Surrogate-model predictions

1. Nb3Ge(111) [Pm-3n] on top of YI3(0001) [R-3]: surrogate r²SCAN+rVV10 (remark: this method failed a lab check: work of separation) work of separation W_sep 0.73 J/m^2
2. Ba2NF(0001) [R-3m] on top of Li3Sb(111) [Fm-3m]: surrogate r²SCAN+rVV10 work of separation W_sep 0.69 J/m^2